Predictions of a model fitted to DFT for real and hypothetical materials.

ML-r²SCAN+rVV10 run on HfNi2Se3 [#11], neutral V_Se, selenium chemical potential at its upper limit finished: E_f = 2.56 eV
ML-r2SCAN meta-GGA run on Zr5Si7O24 [Pc], neutral O vacancy, O-rich finished: E_f = 5.54 eV
ML-r2SCAN meta-GGA run on TaMnMg2N4 [#10], neutral V_N, nitrogen chemical potential at its upper limit finished: E_f = 1.49 eV
ML-r2SCAN meta-GGA run on InSnZr [#216], neutral V_In, indium chemical potential at its upper limit finished: E_f = 0.94 eV
ML-r2SCAN meta-GGA run on RhSrBa3O6 [#167], neutral V_Sr, strontium chemical potential at its upper limit finished: E_f = 5.92 eV
ML-r2SCAN meta-GGA run on Cu3InRbGe4P3Se4 [#2], neutral V_Se, selenium chemical potential at its upper limit finished: E_f = 2.15 eV
ML-r2SCAN meta-GGA run on Ru2CaBa3O9 [#164], neutral V_O, oxygen chemical potential at its upper limit finished: E_f = 3.64 eV
ML-r2SCAN meta-GGA run on Ca2F2Sn [#15], neutral V_Sn, tin chemical potential at its upper limit finished: E_f = 1.39 eV